Properties predicted by machine learning for real and hypothetical materials:

BeO(10-10) (P6_3mc)/BaAl2Te4(100) (P4/nbm) / ML-r2SCAN+rVV10 with HSE06 band edges / valence band lineup (film measured from the substrate): -2.97 eV
Na2Se(111) (Fm-3m)/LiCoO2(10-14) (R-3m) / ML-r2SCAN+rVV10 with HSE06 band edges / valence band lineup (film measured from the substrate): 0.71 eV
LiF(100) (Fm-3m)/Bi2Sn2O7(110) (Fd-3m) / ML-r2SCAN+rVV10 with HSE06 band edges / valence band lineup (film measured from the substrate): -2.62 eV
ZnF2(110) (P4_2/mnm)/MgF2(101) (P4_2/mnm), fit 2 / ML-r2SCAN+rVV10 with HSE06 band edges / valence band lineup (film measured from the substrate): 1.07 eV